Estimates from a network trained on simulations for materials that may not exist (not simulated directly):

[ML-r²SCAN] Mo2S [R-3m, No. 166]: bulk modulus = 128 GPa
[ML-RPBE] Re3Pt4Ga [Pmmm], (001) surface: adsorption energy of O by RPBE = 0.7 eV
[an ML model of a dielectric-dependent hybrid + SOC] K0.5Ag0.5TaO3/Ba0.5Pb0.5ZrO3 interface, coherently strained to (001)-oriented BaSnO3 (remark: this method failed a lab check): electron barrier from the first layer into the second = 1.2 eV
[ML-r²SCAN] PbTi2W [P4_2/mmc, No. 131]: estimated band gap = 0.0 eV
[ML-r²SCAN] interface between YPt and HfSiO4, with 2 O/nm² at the interface (remark: a learned potential made the glass; this method failed a lab check): effective work function = 3.9 eV
[ML-r²SCAN] CaCuGa [Pnma], neutral Ca vacancy, Ca-rich: formation energy = 2.2 eV
[ML-HSE06 + SOC] Hg0.1875Mg0.8125S/Si interface, coherently strained to (001)-oriented MgS0.9375Te0.0625 (remark: this method failed a lab check): hole barrier from the first layer into the second = -1.7 eV
[ML-r²SCAN] Pd2Ru2Zr [P-1, No. 2]: phonon-limited resistivity at 300 K = 40 μΩ cm
[ML-r²SCAN+rVV10] Si18.1B8.7Ti8O65.2 glass (remark: a learned potential made the glass): density = 2.4 g/cm³
[ML-r²SCAN] gold in tantalum at 800 K: free energy of segregation to grain boundaries = -0.5 eV
[ML-r²SCAN] AlAu2Cs [P2_1/m, No. 11]: plasma frequency = 3.9 eV
[ML-r²SCAN] Nb12ScZr2 (101) surface [I4/mmm, No. 139]: surface energy = 2.1 J/m²
[ML-r²SCAN+D4] Ga2Mg2Pd3 [C2/m, No. 12]: estimated band gap = 0.0 eV
[an ML model of the study of adsorption in HSE06 (starting from r²SCAN's structures)] Au8La3Pd4Y6 (114) surface [Immm, No. 71]: adsorption energy of O by HSE06 = -2.3 eV
[ML-r²SCAN] CaHg2Pd9 [I4/mmm, No. 139]: formation energy = -0.3 eV per atom
[ML-r²SCAN+rVV10] Cmc21 Cs2S3(010) on F-43m AgI(110) (remark: this method failed a lab check): work of separation = 0.4 J/m²
[ML-r²SCAN] RuSb/AlGaSb2(001): interface energy = 0.5 J/m²
[ML-r²SCAN+U] MnTc2(PO4)3 [R-3c]: electron effective mass = 12 electron masses
[ML-r²SCAN with HSE06 band edges] Cu4La3O8Sc [P6_3/mmc, No. 194], point defect O_La, Δμ at the growth limit of lowest defect ΔH_f (remark: further charges may be stable): formation energy with Fermi level in mid gap = 2.4 eV
[ML-r²SCAN] CaIn4Pb5 (061) surface [Cmmm, No. 65]: work function = 3.8 eV
[ML-r²SCAN] AsCsK2O4 [I-42m, No. 121]: formation energy = -1.8 eV per atom
[ML-r²SCAN+rVV10] amorphous Y36Ca33Nb31 oxide (remark: a learned potential made the glass): density = 4.5 g/cm³
[ML-HSE06 + SOC] AlAs0.125Sb0.875/InAs0.8125P0.1875 interface, coherently strained to (001)-oriented InP (remark: this method failed a lab check): electron barrier from the first layer into the second = -1.0 eV
[ML-r²SCAN with HSE06 band edges] ReSi on AlGaAs2(001) (remark: this method failed a lab check): electron barrier = 1.0 eV